Machine-learning estimates, not calculations

## P4/mmm FeNi(101) on P42/mnm TaO2(110)
ML-predicted r2SCAN+rVV10 results
ideal work of separation (W_sep): 2 J/m2

## Cd(0001) on top of Ti-terminated Ti5Si3(0001) (Mn5Si3 type)
ML-predicted r2SCAN+rVV10 results
remark: this method has passed no lab check, and failed one on pairs that react
separation work: 2.4 J/m2

## Fm-3m Cu(110) on I4/mcm CoSn2(101)
ML-predicted r2SCAN+rVV10 results
ideal work of separation (W_sep): 2.3 J/m2

## Mg(0001) on top of SrMoO4(112) (scheelite type)
ML-predicted r2SCAN+rVV10 results
remark: this method failed a lab check: a work of adhesion's change between two substrates
separation work: 0.7 J/m2